Machine-learning estimates, not calculations

{"formula": "Na(110) on top of GeO2(101) (rutile type)", "xc": "estimated r2SCAN+rVV10", "remark": "this method failed a lab check: a work of adhesion's change between two substrates", "work of separation [J/m²]": 2.7}
{"formula": "film of TiAl3(112) on Rb3AuO(110)", "xc": "estimated r2SCAN+rVV10", "remark": "this method failed a lab check: work of separation", "work of separation [J/m²]": 0.4}
{"formula": "film of Y3GaO6(110) on t-ZrO2(100)", "xc": "estimated r2SCAN+rVV10", "work of separation [J/m²]": 2.1}
{"formula": "film of TlBiTe2(0001) on Ag2BaS2(0001)", "xc": "estimated r2SCAN+rVV10", "work of separation [J/m²]": 0.6}
{"formula": "Pm-3m NbO(100) on Fm-3m SrO(100)", "xc": "estimated r2SCAN+rVV10", "remark": "this method failed a lab check: work of separation", "work of separation [J/m²]": 1}
{"formula": "P42/mnm MoO2(101) on Pm-3m Ni3Si(110)", "xc": "estimated r2SCAN+rVV10", "work of separation [J/m²]": 2.8}
{"formula": "film of Li2O(111) on Ag2GeS3(010)", "xc": "estimated r2SCAN+rVV10", "work of separation [J/m²]": 0.7}
{"formula": "P63/mmc MnTe(10-10) on P63/mmc LaSeF(10-10)", "xc": "estimated r2SCAN+rVV10", "work of separation [J/m²]": 0.6}
{"formula": "Ag(111) on TiAl-ended Ti3AlC(001) (antiperovskite structure)", "xc": "estimated r2SCAN+rVV10", "remark": "this method has passed no lab check, and failed one on pairs that react", "work of separation [J/m²]": 2.4}
{"formula": "film of Co2FeAl(111) on Ni3Si(110)", "xc": "estimated r2SCAN+rVV10", "work of separation [J/m²]": 5.2}
{"formula": "film of CaCN2(01-12) on HfSe3(001)", "xc": "estimated r2SCAN+rVV10", "work of separation [J/m²]": 0.4}
{"formula": "CuPd(110) on TiSi(001) (FeB structure)", "xc": "estimated r2SCAN+rVV10", "remark": "this method has passed no lab check, and failed one on pairs that react", "work of separation [J/m²]": 3.7}
{"formula": "Pnma NiSi(011) on Pnma Ni3B(010)", "xc": "estimated r2SCAN+rVV10", "work of separation [J/m²]": 4.5}
{"formula": "film of Hf3AlN(001) on AlInAs2(112) [zincblende (110)]", "xc": "estimated r2SCAN+rVV10", "remark": "this method failed a lab check: work of separation", "work of separation [J/m²]": 2.1}
{"formula": "film of CdBr2(0001) [4H polytype] on CuInSe2(101)", "xc": "estimated r2SCAN+rVV10", "work of separation [J/m²]": 0.2}
{"formula": "Ba(110) on top of B-terminated aluminium diboride-type TiB2(0001)", "xc": "estimated r2SCAN+rVV10", "remark": "this method has passed no lab check, and failed one on pairs that react", "work of separation [J/m²]": 3.2}
{"formula": "film of WP2(021) on Hf(0001)", "xc": "estimated r2SCAN+rVV10", "work of separation [J/m²]": 4.3}
{"formula": "Cd(0001) on top of rock salt-type NbN(110)", "xc": "estimated r2SCAN+rVV10", "remark": "this method has passed no lab check, and failed one on pairs that react", "work of separation [J/m²]": 1.9}
{"formula": "Ce(111) on top of FeSi-type RhSi(001)", "xc": "estimated r2SCAN+rVV10", "remark": "this method has passed no lab check, and failed one on pairs that react", "work of separation [J/m²]": 3.1}
{"formula": "film of AlNbO4(20-1) on BP(110)", "xc": "estimated r2SCAN+rVV10", "work of separation [J/m²]": 0.6}
{"formula": "film of cubic C(100) on K2Se3(010)", "xc": "estimated r2SCAN+rVV10", "work of separation [J/m²]": 2.6}
{"formula": "P4/mmm CoPt(001) on Fm-3m HgF2(111)", "xc": "estimated r2SCAN+rVV10", "remark": "this method failed a lab check: work of separation", "work of separation [J/m²]": 2.5}
{"formula": "Sc(0001) on top of TaN(10−11) (ε-TaN type)", "xc": "estimated r2SCAN+rVV10", "remark": "this method has passed no lab check, and failed one on pairs that react", "work of separation [J/m²]": 4.1}
{"formula": "film of DyH2(111) on Hf3Te2(001)", "xc": "estimated r2SCAN+rVV10", "work of separation [J/m²]": 0.7}
{"formula": "V(110) on top of C40-type TaSi2(0001)", "xc": "estimated r2SCAN+rVV10", "remark": "this method has passed no lab check, and failed one on pairs that react", "work of separation [J/m²]": 5.5}
{"formula": "film of BAsO4(100) on PrBr3(11-20)", "xc": "estimated r2SCAN+rVV10", "work of separation [J/m²]": 0.3}
{"formula": "Pm-3n Mo3Ge(100) on Fm-3m NdTe(100)", "xc": "estimated r2SCAN+rVV10", "work of separation [J/m²]": 2.1}
{"formula": "film of Ir(100) on Cu(110)", "xc": "estimated r2SCAN+rVV10", "work of separation [J/m²]": 4.2}
{"formula": "film of TiAl3(112) on Os(10-11)", "xc": "estimated r2SCAN+rVV10", "work of separation [J/m²]": 5.6}
{"formula": "film of Nb(111) on SnSe(100) (Pnma)", "xc": "estimated r2SCAN+rVV10", "remark": "this method failed a lab check: work of separation", "work of separation [J/m²]": 2.7}
{"formula": "film of NbPd3(112) on NdHg(111)", "xc": "estimated r2SCAN+rVV10", "work of separation [J/m²]": 2.9}
{"formula": "film of Sm(0001) on AuSn(10-11)", "xc": "estimated r2SCAN+rVV10", "work of separation [J/m²]": 2.7}